# Neural-network predictions for possibly hypothetical materials

## Ta₆Se₅S₁₀ (P4/mmm)
ML-r²SCAN+rVV10 results
estimated band gap: 0.00 eV